Estimates for ideal, clean interfaces

* TcP3(100) [Pnma]/RuAl2(101) [Fddd]: ML-estimated r²SCAN+rVV10 work of separation 2.75 J/m²
* NdB6(111) [Pm-3m]/CsCl(110) [Pm-3m]: ML-estimated r²SCAN+rVV10 (remark: this method failed a lab check: work of separation) work of separation 0.38 J/m²
* Fd-3m YNi2(111) on Pm-3m HfRu(100): ML-estimated r²SCAN+rVV10 work of separation 3.84 J/m²
* P63/mcm Hf5Si3(10-10) on I-42d CuGaS2(110): ML-estimated r²SCAN+rVV10 (remark: this method failed a lab check: work of separation) work of separation 2.79 J/m²
* Pm-3m CoGa(110) on R-3m KPrTe2(10-14): ML-estimated r²SCAN+rVV10 (remark: this method failed a lab check: work of separation) work of separation 0.9 J/m²
* Cu3VS4(110) [P-43m]/Ga2AsP(100) [P-4m2] [zincblende (110)]: ML-estimated r²SCAN+rVV10 work of separation 0.96 J/m²
* NiSi3P4(102) [I-42m]/LiCl(100) [Fm-3m]: ML-estimated r²SCAN+rVV10 work of separation 0.21 J/m²
* HoTl(110) [Pm-3m]/Zr3Ge(100) [P42/n]: ML-estimated r²SCAN+rVV10 work of separation 2.65 J/m²
* Fd-3m La2Hf2O7(110) on R-3m KLaO2(10-14): ML-estimated r²SCAN+rVV10 work of separation 1.02 J/m²
* Tm(0001) [P63/mmc]/Mo(110) [Im-3m]: ML-estimated r²SCAN+rVV10 work of separation 3.61 J/m²
* Im-3m W(110) on Pm-3m LaZn(110): ML-estimated r²SCAN+rVV10 work of separation 3.26 J/m²
* Ag(110) [Fm-3m]/MoTe2(001) [P21/m]: ML-estimated r²SCAN+rVV10 work of separation 0.93 J/m²
* P-3m1 SiTe2(0001) on Fm-3m PbTe(100): ML-estimated r²SCAN+rVV10 (remark: this method failed a lab check: work of separation) work of separation 0.38 J/m²
* P213 RhSi(100) on I-4 ZnGa2S4(100): ML-estimated r²SCAN+rVV10 (remark: this method failed a lab check: work of separation) work of separation 0.7 J/m²
* K2Pt(111) [Fm-3m]/Sr3Ti2O7(001) [I4/mmm]: ML-estimated r²SCAN+rVV10 work of separation 0.43 J/m²
* RbLuSe2(0001) [R-3m]/ZnSe(111)A [F-43m]: ML-estimated r²SCAN+rVV10 work of separation 0.32 J/m²
* I4/m Ti5Se4(100) on Fm-3m HfO2(110): ML-estimated r²SCAN+rVV10 (remark: this method failed a lab check: work of separation) work of separation 1.14 J/m²
* V(111) [Im-3m]/BaCu2O2(100) [I41/amd]: ML-estimated r²SCAN+rVV10 (remark: this method failed a lab check: work of separation) work of separation 2.67 J/m²
* P6/mmm NbAu2(10-10) on Im-3m Nb(100): ML-estimated r²SCAN+rVV10 work of separation 4.34 J/m²
* Ti6Ge5(010) [Ibam]/Ga2AsP(001) [P-4m2] [zincblende (100)]: ML-estimated r²SCAN+rVV10 (remark: this method failed a lab check: work of separation) work of separation 1.92 J/m²
* NiAl(110) deposited on YB-terminated aluminium diboride-type YB2(11−21): ML-estimated r²SCAN+rVV10 (remark: this method has passed no lab check, and failed one on pairs that react) work of separation 2.84 J/m²
* GeAsSe(001) [Pnna]/NiSi3P4(100) [I-42m]: ML-estimated r²SCAN+rVV10 work of separation 0.24 J/m²
* PtAl(110) [P213]/ZrC(100) [Fm-3m]: ML-estimated r²SCAN+rVV10 work of separation 2.64 J/m²
* MgB2(10-10) [P6/mmm]/ZrW2(111) [Fd-3m]: ML-estimated r²SCAN+rVV10 work of separation 5.82 J/m²